Surrogate-model predictions

Calculations on the In_Ga substitutional defect in the first coordination shell of the Ni_i defect in beta-Ga2O3 (space group C2/m) with ML-estimated HSE06 (remark: shallow levels aren't counted) yield a +2/+1 level, VBM-referenced of 2.43 eV.
With ML-HSE06, we obtain for the nearest-neighbour pair of P occupying one O site and one P atom in place of a host O atom in bixbyite Y2O3 (remark: shallow levels aren't counted) a depth of the +4/+2 level below the CBM of 3.46 eV.